Provenance: each value below was estimated by a machine-learned model emulating the named method, and none was calculated or measured. Some random noise has been added.

Question: For substitutional Zr on the Si site directly beside the Sb_Si substitutional defect in SiGe, ordered as zinc blende (the real alloy is random) (remark: all defects neutral), what is the defect-pair binding energy in ML-HSE06? Answer: 0.1 eV.
In the ML-HSE06 description of the nearest-neighbour pair of a substitutional Sn atom and an interstitial Zr atom in germanium, the neutral-pair binding energy (positive when the pair is more stable than its separate neutral parts) is 0.5 eV.
In this work, the dopant segregation energy for a substitutional Ga atom at the amorphous La2O3/Ge(001) interface (remark: an idealized interface; a learned potential made the glass) at the ML-r2SCAN level is about -0.9 eV.
In the ML-HSE06 description of the Ni_i defect and one Cd atom in place of a host Zn atom in adjacent positions in the zinc-blende ZnS lattice, the neutral-pair binding energy (positive when the pair is more stable than its separate neutral parts) is 0.9 eV.
According to ML-HSE06, the stepwise interstitial binding energy for the Ru interstitial held at a complex of one vacancy and one Te on adjoining lattice sites in Ge (Fd-3m) (remark: all defects neutral) equals about 3.21 eV.
Question: For the Ni(001)/baddeleyite-type HfO2(001) boundary decorated with 0.44 ML of Zr (remark: not checked against measurements), what is the relaxed work of separation (cost per unit area of detaching the film, with the impurity on the more favourable face) in ML-r2SCAN? Answer: 2.5 J/m2.
The predicted relaxed film-substrate work of separation for the Bi(0001)/Ti-ended aluminium diboride-type TiB2(0001) interface after the addition of a sheet density of 7.9e14 N atoms per cm² (remark: not checked against measurements), using ML-r2SCAN, is 0.3 J/m².
At the ML-r2SCAN level, the relaxed separation work for Al3Sc(111) on CaF2(111) (fluorite structure) with 7.9 N atoms per square nanometre trapped beneath the film (remark: not checked against measurements) is about 1.0 J/m2.
In this work, the pair binding energy (neutral charge states, negative if unbound) for the 1NN complex of the B_Ge substitutional defect with the C-on-Si substitution in SiGe, ordered as zinc blende (the real alloy is random) at the ML-HSE06 level is -0.3 eV.
The incremental interstitial binding energy obtained with ML-HSE06 for the complex formed when the Zn_i defect joins a monovacancy with three Al substituted in its first shell in Ge (Fd-3m) (remark: all defects neutral) is 2.72 eV.
The ML-HSE06 total binding energy (fully separated minus clustered, neutral charge states throughout) for the vacancy-centred Se2Sb2V cluster in Ge is 7.4 eV.
